Learned estimates of DFT results for known or invented materials (not calculations).

With ML-r2SCAN, we obtain for crystalline Ru3Hf on a-Al2O3 (remark: a learned potential made the glass; this method failed a lab check) an effective metal work function of 4.31 eV.